ML estimates for real and hypothetical materials (not first-principles results)

| Formula | Symmetry | Case | Functional | Remark | Result |
|---|---|---|---|---|---|
| GaAs(001)/BePd interface | - | - | ML-r2SCAN with HSE06 band edges | this method failed a lab check | p-type SBH 0.55 eV |
| InP | F-43m | interstitial P | ML-HSE06 hybrid DFT | further charges may be stable | donor ionization energy (+/0) 0.62 eV |
| Mn7Nb3Ga5Pd3 | P1 | - | ML-r2SCAN meta-GGA | - | density of states at the Fermi level 0.540 per eV per atom |
| Tl$_{2}$ZnS$_{2}$ | Immm, #71 | - | ML-r2SCAN+rVV10 | - | estimated band gap including spin-orbit coupling 0.91 eV |